The room-temperature ML-estimated average volume per atom in H$_{5}$LaO$_{7}$PTi$_{2}$ is 12.18 Å³.
The room-temperature ML-estimated lattice thermal conductivity κ_L in Ag$_{2}$BaTe$_{2}$ is 0.221 W/(m K).